- PbZr0.75Sn0.25O3/KTaO3 on Ca0.5Pb0.5HfO3(001): an ML model of a dielectric-dependent hybrid+SOC (remark: this method failed a lab check) ΔE_v (first layer relative to the second layer) 0.75 eV
- Ba0.5Sr0.5TiO3/PbZr0.5Ge0.5O3 heterojunction, coherently strained to (001)-oriented YLuO3: an ML model of a dielectric-dependent hybrid+SOC (remark: this method failed a lab check) ΔE_v (first layer relative to the second layer) -0.41 eV
- Sr0.5Ca0.5HfO3/KNbO3 heterojunction, coherently strained to (001)-oriented SrTiO3: an ML model of a dielectric-dependent hybrid+SOC (remark: this method failed a lab check) ΔE_v (first layer relative to the second layer) -0.24 eV
- LaScO3/SrSnO3 on BiGa0.75In0.25O3(001): an ML model of a dielectric-dependent hybrid+SOC (remark: this method failed a lab check) ΔE_v (first layer relative to the second layer) 0.81 eV
- β-Al0.5In0.25Ga1.25O3/β-(Al0.375Ga0.625)2O3 heterojunction, coherently strained to (−201)-oriented β-Al0.5Ga1.5O3: an ML model of a dielectric-dependent hybrid+SOC (remark: this method failed a lab check) ΔE_v (first layer relative to the second layer) 0.31 eV
- β-(Al0.625Ga0.375)2O3/β-(Al0.25Ga0.75)2O3 heterojunction, coherently strained to (−201)-oriented β-In0.25Ga1.75O3: an ML model of a dielectric-dependent hybrid+SOC (remark: this method failed a lab check) ΔE_v (first layer relative to the second layer) -0.24 eV
- PbSnO3/La0.5Bi0.5YO3 heterojunction, coherently strained to (001)-oriented BaHf0.25Sn0.75O3: an ML model of a dielectric-dependent hybrid+SOC (remark: this method failed a lab check) ΔE_v (first layer relative to the second layer) -0.44 eV
- Sr0.5Ca0.5Hf0.25Sn0.75O3/AgNbO3 heterojunction, coherently strained to (001)-oriented BaZr0.5Ti0.5O3: an ML model of a dielectric-dependent hybrid+SOC (remark: this method failed a lab check) ΔE_v (first layer relative to the second layer) -1.37 eV
- YAlO3/Sr0.5Pb0.5Hf0.75Ti0.25O3 on NdGaO3(001): an ML model of a dielectric-dependent hybrid+SOC (remark: this method failed a lab check) ΔE_v (first layer relative to the second layer) -1.23 eV
- β-(Al0.125Ga0.875)2O3/β-Al0.75In0.5Ga0.75O3 heterojunction, coherently strained to (−201)-oriented β-Al1.25In0.25Ga0.5O3: an ML model of a dielectric-dependent hybrid+SOC (remark: this method failed a lab check) ΔE_v (first layer relative to the second layer) -0.37 eV
- KSbO3/KTaO3 on PrScO3(001): an ML model of a dielectric-dependent hybrid+SOC (remark: this method failed a lab check) ΔE_v (first layer relative to the second layer) -0.07 eV
- β-Al0.5In0.5GaO3/β-In0.25Ga1.75O3 on β-Al0.25Ga1.75O3(010): an ML model of a dielectric-dependent hybrid+SOC (remark: this method failed a lab check) ΔE_v (first layer relative to the second layer) 0.26 eV